Surrogate-model predictions

1. β-Ga2O3 (C2/m), Be on Ga's site next to K on Ga's site: ML-estimated HSE06 (remark: shallow levels aren't counted) (+1/0) defect level above the top of the valence band 0.89 eV
2. rock-salt zirconium(III) nitride, Ge–vacancy pair moving on the N sublattice: ML-predicted r²SCAN migration barrier 3.84 eV
3. diamond cubic elemental silicon (Fd-3m, cubic), defect pair of substitutional Pd and substitutional Ag: ML-estimated HSE06 association energy (Ag_{Si}⁰ + Pd_{Si}⁰ ⇌ (Ag_{Si}-Pd_{Si})⁰, energy released on pairing) 1.58 eV
4. monoclinic HfO2 (P21/c), P on O's site next to interstitial Cu: ML-predicted HSE06 association energy (P_{O}⁺⁵ + Cu_{i}⁺² ⇌ (P_{O}-Cu_{i})⁺⁷, energy released on pairing) -1.6 eV
5. 4H-SiC (P63mc), S on C's site next to Y on C's site: surrogate HSE06 (remark: shallow levels aren't counted) (+3/+2) defect level above the top of the valence band 0.69 eV
6. hafnium(IV) silicate (I41/amd, tetragonal), defect pair of a vacant O site and an Y-for-Si substitution: estimated HSE06 association energy (Fermi energy at mid-gap, energy released on pairing) 2.31 eV
7. wurtzite GaN (P63mc), O on N's site next to interstitial Na: ML-predicted HSE06 association energy (Fermi energy at the valence band edge, energy released on pairing) -0.53 eV
8. monoclinic zirconium(IV) oxide, defect pair of a Ni interstitial defect and a Ta-for-Zr substitution: ML-predicted HSE06 association energy (Ta_{Zr}⁺¹ + Ni_{i}⁺¹ ⇌ (Ta_{Zr}-Ni_{i})⁺², energy released on pairing) -0.12 eV
9. α-aluminum(III) oxide (R-3c, rhombohedral), defect pair of a Fe-for-Al substitution and a C-for-Al substitution: ML-estimated HSE06 association energy (C_{Al}⁻³ + Fe_{Al}⁻¹ ⇌ (C_{Al}-Fe_{Al})⁻⁴, energy released on pairing) 0.53 eV
10. InGaZnO4 (P2/m), Ag on In's site next to La on Ga's site, an ordered alloy: ML-estimated HSE06 association energy (neutral defects, energy released on pairing) 0.38 eV
11. zinc-blende indium monophosphide, defect pair of antisite P on the In sublattice and a B-for-In substitution: estimated HSE06 association energy (B_{In}⁰ + P_{In}⁺¹ ⇌ (B_{In}-P_{In})⁺¹, energy released on pairing) 0.12 eV
12. alpha-quartz germanium(IV) oxide, defect pair of an Y-for-Ge substitution and a Se-for-O substitution: ML-HSE06 association energy (Se_{O}⁰ + Y_{Ge}⁻¹ ⇌ (Se_{O}-Y_{Ge})⁻¹, energy released on pairing) 0.22 eV
13. rock-salt magnesium monoxide, Nb–vacancy pair moving on the Mg sublattice, +1 charge state: estimated r²SCAN migration barrier 3.4 eV
14. cuprite (red copper oxide), defect pair of an Y-for-Cu substitution and an Y-for-Cu substitution: ML-HSE06 (remark: shallow levels aren't counted) (+3/+2) defect level above the top of the valence band 0.21 eV
15. low quartz (silicon(IV) oxide), defect pair of a Na-for-Si substitution and a Mg-for-Si substitution: surrogate HSE06 association energy (Mg_{Si}⁻¹ + Na_{Si}⁻¹ ⇌ (Mg_{Si}-Na_{Si})⁻², energy released on pairing) 2.15 eV
16. hexagonal lanthanum sesquioxide, defect pair of a Ti-for-La substitution and an Al-for-La substitution: ML-HSE06 association energy (Al_{La}⁰ + Ti_{La}⁰ ⇌ (Al_{La}-Ti_{La})⁰, energy released on pairing) 0.15 eV